At the ML-DFT-r2SCAN level, the Cr impurity in HCP Co at T = 450 K shows a free energy change per solute atom on segregation from the bulk to grain boundaries of -0.2 eV.
At the ML-DFT-r2SCAN level, Fe dissolved in W at 800 K shows a free energy change per solute atom on segregation from the bulk to grain boundaries of -0.9 eV.
According to ML-DFT-r2SCAN, Mg dissolved in Ti at 450 K has a free energy change per solute atom on segregation from the bulk to grain boundaries of -0.2 eV.
According to ML-DFT-r2SCAN, P in Co at 650 K has a free energy change per solute atom on segregation from the bulk to grain boundaries of -0.9 eV.
According to ML-DFT-r2SCAN, Ga dissolved in Al at 750 K has a free energy change per solute atom on segregation from the bulk to grain boundaries of -0.2 eV.
At the ML-DFT-r2SCAN level, Co in Pd at 400 K shows a free energy change per solute atom on segregation from the bulk to grain boundaries of -0.2 eV.
At the ML-DFT-r2SCAN level, Zn dissolved in Al at 450 K shows a free energy change per solute atom on segregation from the bulk to grain boundaries of -0.2 eV.
At the ML-DFT-r2SCAN level, Na dissolved in Al at 750 K shows a free energy change per solute atom on segregation from the bulk to grain boundaries of -0.8 eV.
At the ML-DFT-r2SCAN level, C dissolved in Co at 900 K shows a free energy change per solute atom on segregation from the bulk to grain boundaries of -0.6 eV.
According to ML-DFT-r2SCAN, Os dissolved in W at 550 K has a free energy change per solute atom on segregation from the bulk to grain boundaries of -1.2 eV.
According to ML-DFT-r2SCAN, Zr dissolved in Co at 850 K has a free energy change per solute atom on segregation from the bulk to grain boundaries of -1.0 eV.
At the ML-DFT-r2SCAN level, C dissolved in W at 650 K shows a free energy change per solute atom on segregation from the bulk to grain boundaries of -2.8 eV.
At the ML-DFT-r2SCAN level, In in Cu at 500 K shows a free energy change per solute atom on segregation from the bulk to grain boundaries of -0.6 eV.
According to ML-DFT-r2SCAN, Ba dissolved in Ag at 400 K has a free energy change per solute atom on segregation from the bulk to grain boundaries of -1.5 eV.
According to ML-DFT-r2SCAN, B in Al at 750 K has a free energy change per solute atom on segregation from the bulk to grain boundaries of -0.8 eV.
According to ML-DFT-r2SCAN, K dissolved in Ru at 750 K has a free energy change per solute atom on segregation from the bulk to grain boundaries of -1.7 eV.
According to ML-DFT-r2SCAN, H dissolved in Ru at 400 K has a free energy change per solute atom on segregation from the bulk to grain boundaries of -0.5 eV.
At the ML-DFT-r2SCAN level, Al dissolved in Pd at 750 K shows a free energy change per solute atom on segregation from the bulk to grain boundaries of -0.2 eV.
At the ML-DFT-r2SCAN level, P dissolved in Cu at 900 K shows a free energy change per solute atom on segregation from the bulk to grain boundaries of -0.8 eV.
According to ML-DFT-r2SCAN, Zr dissolved in Rh at 800 K has a free energy change per solute atom on segregation from the bulk to grain boundaries of -0.5 eV.
At the ML-DFT-r2SCAN level, Ba dissolved in Ag at 550 K shows a free energy change per solute atom on segregation from the bulk to grain boundaries of -1.4 eV.
According to ML-DFT-r2SCAN, the Mn impurity in HCP Co at T = 900 K has a free energy change per solute atom on segregation from the bulk to grain boundaries of -0.2 eV.
At the ML-DFT-r2SCAN level, Rh dissolved in Cu at 650 K shows a free energy change per solute atom on segregation from the bulk to grain boundaries of -0.1 eV.
At the ML-DFT-r2SCAN level, Fe dissolved in Pt at 550 K shows a free energy change per solute atom on segregation from the bulk to grain boundaries of 0.1 eV.